Machine-learning estimates, not calculations

[ML-r²SCAN+rVV10] cubic thorium monophosphide (100) deposited on hexagonal ruthenium (10-11): work of separation = 3.46 J/m2
[ML-r²SCAN+rVV10] tetragonal tantalum arsenide (001) deposited on tetragonal titanium aluminide (001): work of separation = 3.53 J/m2
[ML-r²SCAN+rVV10] Fm-3m LaBi(100) on Pm-3n Mo3Si(100): work of separation = 2.47 J/m2
[ML-r²SCAN+rVV10] AgMg(110) on C(0001) (graphite structure) (remark: this method failed its lab check): work of separation = 0.36 J/m2
[ML-r²SCAN+rVV10] hexagonal niobium diboride (0001) deposited on cubic LuMg (100): work of separation = 4.59 J/m2
[ML-r²SCAN+rVV10] orthorhombic Ru4Si3 (001) deposited on hexagonal copper(II) sulfide (0001): work of separation = 2.22 J/m2
[ML-r²SCAN+rVV10] Pm-3m HoTl(111) on Fd-3m C(111) (remark: this method failed a lab check: work of separation): work of separation = 3.42 J/m2
[ML-r²SCAN+rVV10] cubic MgCu2 (111) deposited on orthorhombic AlGaN2 (100) [wurtzite (11-20)] (remark: this method failed a lab check: work of separation): work of separation = 1.82 J/m2